# Output of a DFT surrogate for materials that may not exist (not calculations)

PdCaBi (space group Cmcm, orthorhombic) by ML-r²SCAN+rVV10 -> Drude plasma frequency 3.98 eV
Mn₃CoP₂ (space group Pmc2₁, orthorhombic) by ML-r2SCAN -> Drude plasma frequency 1.40 eV
Y₃Ga₇AgAu₆ (space group I4̄, tetragonal) by ML-r2SCAN -> Drude plasma frequency 3.90 eV
AuRh₂Te₄ (space group C2/m, monoclinic) by ML-r2SCAN -> Drude plasma frequency 3.21 eV
Nb₃Fe₈Ni (space group R3m, rhombohedral) by ML-r2SCAN -> Drude plasma frequency 2.53 eV
Fe₃Co₄Ni (space group P4̄m2, tetragonal) by ML-r2SCAN -> Drude plasma frequency 6.62 eV
ordered CaMg₁.₅Zn₁.₅SiAsPd (space group Cm, monoclinic) by ML-r2SCAN -> Drude plasma frequency 3.19 eV
Ni3AuGe6 (space group R-3m) by ML-r2SCAN -> Drude plasma frequency 5.11 eV
HfTi₂NiCo (space group P4/mmm, tetragonal) by ML-r2SCAN -> Drude plasma frequency 3.56 eV
Ca₈Mg₂Cu (space group C2/m, monoclinic) by ML-r2SCAN -> Drude plasma frequency 3.03 eV
Hf7Si2Te2S4 (space group P-3m1) by ML-r2SCAN -> r2SCAN plasma frequency 2.50 eV
YRh₂Ge₂ (space group Fmm2, orthorhombic) by ML-r2SCAN -> Drude plasma frequency 3.53 eV
RhCuSn₄ (space group I4₁/amd, tetragonal) by ML-r2SCAN -> Drude plasma frequency 5.19 eV
YNi₄InBi₂ (space group R3̄m, rhombohedral) by ML-r2SCAN -> Drude plasma frequency 4.03 eV
Ba₄La₄Al₁₅O₅ (space group P4/mmm, tetragonal) by ML-r2SCAN -> Drude plasma frequency 2.56 eV
Hf₂PdGe (space group Amm2, orthorhombic) by ML-r2SCAN -> Drude plasma frequency 3.89 eV
ScTi₂Rh₂Se₈ (space group C2/m, monoclinic) by ML-r2SCAN -> Drude plasma frequency 1.60 eV
Zr₂Pt₂Cu₂TlGa (space group P4̄m2, tetragonal) by ML-r2SCAN -> Drude plasma frequency 3.17 eV
Sr2Ni2Ag3 (space group C2/m) by ML-r2SCAN -> Drude plasma frequency 3.42 eV
TaBGa (space group R3̄m, rhombohedral) by ML-r²SCAN+rVV10 -> Drude plasma frequency 4.33 eV
LaNi₂Ga₂ (space group I4/mmm, tetragonal) by ML-r2SCAN -> Drude plasma frequency 4.84 eV
Sr₂Zn₃ (space group Cmce, orthorhombic) by ML-r2SCAN -> Drude plasma frequency 3.39 eV
C₁₆H₄AgBr₄N₈ (space group I4₁/a, tetragonal) by ML-r²SCAN+rVV10 -> Drude plasma frequency 0.76 eV
Hf₂Po₂MoSe₉ (space group P3̄m1, trigonal) by ML-r²SCAN+rVV10 -> Drude plasma frequency 0.91 eV
Ti₂Zr₂O (space group P4/mmm, tetragonal) by ML-r2SCAN -> Drude plasma frequency 4.06 eV
MnFe₂Co (space group F4̄3m, cubic) by ML-r2SCAN -> Drude plasma frequency 5.46 eV
AgCdInPo₃ (space group Cm, monoclinic) by ML-r2SCAN -> Drude plasma frequency 0.52 eV
Mn₂PdGa (space group I4/mmm, tetragonal) by ML-r2SCAN -> Drude plasma frequency 3.79 eV
VLiZn₂ (space group P4/mmm, tetragonal) by ML-r2SCAN -> Drude plasma frequency 4.06 eV
CsSc₃Ru₂Sn (space group I4/mmm, tetragonal) by ML-r2SCAN -> Drude plasma frequency 2.59 eV
Cs3Mn2O8 (space group R-3m) by ML-r²SCAN+U -> Drude plasma frequency 0.36 eV
Ti₆GaSb₂ (space group P6̄2m, hexagonal) by ML-r2SCAN -> Drude plasma frequency 1.66 eV